About these data: all values are estimated by a machine-learned model of the named method and are neither calculated nor measured. Some random noise has been added.

If you need the energy of segregation (dopant at the optimal interface site minus dopant in the semiconductor) for interstitial Zn at the junction of amorphous La2O3 and Ge(001) (remark: an idealized interface; a learned potential made the glass), ML-predicted r²SCAN gives -2.59 eV.
Entry for the Ni(111)/AlN(10-10) junction incorporating 5.7e14 atoms/cm² of H (remark: not checked against measurements): ML-predicted r²SCAN separation energy per unit area (after relaxation, impurity kept on the side that minimizes the energy) = about 1.7 J/m^2.
We report the ML-predicted HSE binding energy for neutral defects (positive = bound) for Sb on Si's site next to interstitial Li in diamond cubic Si (Fd-3m) as 0.21 eV.
The table lists the ML-predicted r²SCAN segregation energy per atom (most stable interface position minus a position inside the semiconductor) for substitutional B on the Si site at the junction of YGa and Si(111) (remark: an idealized interface) as -0.62 eV.
